The following values are all machine-learning estimates of the named functional's results, rather than calculations or measurements. Some random noise has been added.

System: the nearest-neighbour configuration of the Ca_Ti substitutional defect and one Ca atom in place of a host Sr atom in SrTiO3 (I4/mcm); functional: estimated HSE06; pair binding energy (energy of the isolated neutral defects minus that of the neutral pair): 0.5 eV.
Checked the estimated r2SCAN interfacial segregation energy for the amorphous Y0.8Al0.2O1.5/Si(001) heterointerface hosting the Au_i defect (remark: an idealized interface; a learned potential made the glass) and got -2.1 eV.
Going by estimated r2SCAN+rVV10, the relaxed work of separation (cost per unit area of detaching the film, with the impurity on the more favourable face) for Ir(111) on rock salt-type KCl(001) with 1.2e15 atoms/cm² of Cl between them (remark: this method failed a lab check: a work of adhesion's change between two substrates) should be 0.44 J/m².
In this work, the interface segregation energy (lowest-energy interface site minus semiconductor bulk site) for a single Na interstitial at the interface of Si(001) with an overlayer of ZrGe2 (C49) (remark: an idealized interface) at the estimated r2SCAN level is -1.24 eV.
Density functional theory with estimated r2SCAN puts the segregation energy (best interface site versus semiconductor bulk, negative values favour pile-up) for substitutional Be located at the Ge(110)/NiSi2 boundary (remark: an idealized interface) at about -0.3 eV.
Within estimated r2SCAN, the relaxed separation energy per unit area for the Ru(0001)/CrB-type TaB(111) stack with 8.2 Cl atoms per square nanometre between the layers (remark: not checked against measurements) comes to about 0.4 J/m2.
Question: For a vacancy decorated with three Sb on adjacent substitutional sites in germanium with the Cr_i defect attached, what is the interstitial trapping energy (energy before capture minus energy after, neutral charge states throughout) in estimated HSE06? Answer: about 2.0 eV.
When substitutional Ga on the Si site in the interfacial region of Zr5Ge3/Si(110) (remark: an idealized interface) is treated with estimated r2SCAN, the interface segregation energy is -1.3 eV.
The predicted impurity-modified work of separation for the NiAl(110)/CoSi(001) (FeSi structure) stack with 7.8 atoms/nm² of Cl between the layers (remark: not checked against measurements), using estimated r2SCAN, is 0.3 J/m².
The estimated HSE06 total vacancy-dopant binding energy for the dopant-decorated vacancy Se2TeV in germanium (remark: all defects neutral) is about 7.0 eV.
Turning to the defect in silicon made by adding an interstitial Sc atom to the vacancy-dopant cluster TeV (remark: all defects neutral), the estimated HSE06 stepwise interstitial binding energy amounts to 3.01 eV.
Question: For the B interstitial in the interfacial region of amorphous HfO2/Ge(001) (remark: an idealized interface; a learned potential made the glass), what is the dopant segregation energy in estimated r2SCAN? Answer: -5.79 eV.
Estimated r2SCAN+rVV10 interfacial work of separation for HfO2(111) (baddeleyite structure) covered first with F at 14.4 atoms per nm² and then with Cr(110) (remark: this method failed a lab check: a work of adhesion's change between two substrates): 0.51 J/m2.
The entry for Nb(110) on A-type sesquioxide-type La2O3(0001) with C at a coverage of 0.50 ML trapped beneath the film (remark: this method failed a lab check: a work of adhesion's change between two substrates) records the estimated r2SCAN+rVV10 work of separation after relaxation as about 1.3 J/m2.
What does estimated r2SCAN give for the relaxed separation work of the Ag(111)/ζ-Fe2N-type W2C(111) interface after the addition of Cl at 0.92 monolayer coverage (remark: not checked against measurements)? 0.9 J/m2.
